MgxZn1−xO (x = 0.3125)/GaN heterojunction on a (0001) In0.0625Al0.9375N substrate / ML-HSE06 with spin–orbit coupling (remark: this method failed a lab check) / conduction-band offset (second layer minus the first layer): -0.06 eV
In0.3125Al0.6875P/Al0.1875Ga0.8125As on InP(001) / ML-HSE06 with spin–orbit coupling (remark: this method failed a lab check) / conduction-band offset (second layer minus the first layer): -0.12 eV
InxGa1−xAs (x = 0.125)/In0.6875Ga0.3125As0.75Sb0.25 heterojunction on a (001) In0.375Al0.625As substrate / ML-HSE06 with spin–orbit coupling (remark: this method failed a lab check) / conduction-band offset (second layer minus the first layer): -0.18 eV
GaSb/In0.5Al0.5As0.8125Sb0.1875 on GaSb(001) / ML-HSE06 with spin–orbit coupling (remark: this method failed a lab check) / conduction-band offset (second layer minus the first layer): -0.28 eV
In0.875Ga0.125As/In0.3125Al0.6875As0.8125Sb0.1875 on InP(001) / ML-HSE06 with spin–orbit coupling (remark: this method failed a lab check) / conduction-band offset (second layer minus the first layer): 0.96 eV
Ge1−xSnx (x = 0.09375)/In0.3125Al0.6875As0.75P0.25 heterojunction on a (001) Si0.25Ge0.75 substrate / ML-HSE06 with spin–orbit coupling (remark: this method failed a lab check) / conduction-band offset (second layer minus the first layer): 0.14 eV
In0.9375Al0.0625As/MgS0.0625Se0.9375 on InP(001) / ML-HSE06 with spin–orbit coupling (remark: this method failed a lab check) / conduction-band offset (second layer minus the first layer): 1.11 eV
In0.25Al0.75P/Si on Si(110) / ML-HSE06 with spin–orbit coupling (remark: this method failed a lab check) / conduction-band offset (second layer minus the first layer): 0.01 eV
In0.1875Al0.75Ga0.0625As/In0.125Ga0.875As0.75Sb0.25 heterojunction on a (001) GaAs substrate / ML-HSE06 with spin–orbit coupling (remark: this method failed a lab check) / conduction-band offset (second layer minus the first layer): -0.26 eV
InAs1−xPx (x = 0.875)/In0.5Al0.5As0.5625Sb0.4375 heterojunction on a (110) InP substrate / ML-HSE06 with spin–orbit coupling (remark: this method failed a lab check) / conduction-band offset (second layer minus the first layer): 0.46 eV
AlAs1−xSbx (x = 0.375)/AlxGa1−xP (x = 0.125) heterojunction on a (110) Ge substrate / ML-HSE06 with spin–orbit coupling (remark: this method failed a lab check) / conduction-band offset (second layer minus the first layer): 0.28 eV
InxGa1−xAs (x = 0.3125)/In0.3125Al0.6875As0.25Sb0.75 heterojunction on a (001) In0.375Al0.625As substrate / ML-HSE06 with spin–orbit coupling (remark: this method failed a lab check) / conduction-band offset (second layer minus the first layer): 0.77 eV